Machine-learning estimates, not calculations

zinc-blende ZnSe (F-43m), C on Se's site next to P on Se's site; ML-HSE06; binding energy of the complex formed via C_Se(-1) + P_Se(-1) → C_Se–P_Se(-2): -0.04 eV
cubic GaAs, complex of Co at an interstitial site and Re at a site normally held by Ga at nearest-neighbour separation; ML-predicted HSE06 (remark: shallow levels aren't counted); +2/+1 level relative to the VBM: 0.21 eV
wurtzite GaN (P63mc), nearest-neighbour configuration of substitutional Sr on the Ga site and a vacancy on the N sublattice; surrogate HSE06; charge-neutral pair binding energy: 4.13 eV
beta-Si3N4 (P63/m), Br on the N site paired with O at a N site; ML-estimated HSE06; Fermi-level-dependent binding energy at the valence band's top: -0.98 eV